# Output of a DFT surrogate for materials that may not exist (not first-principles results)

junction between PbHfO$_{3}$ and Ba$_{x}$Sr$_{1-x}$HfO$_{3}$ (x = 0.5) grown on Ba$_{0.5}$Sr$_{0.5}$HfO$_{3}$(001)
functional: an ML model of a dielectric-dependent hybrid + SOC
remark: this method failed a lab check
hole barrier from the first layer into the second: 1.2 eV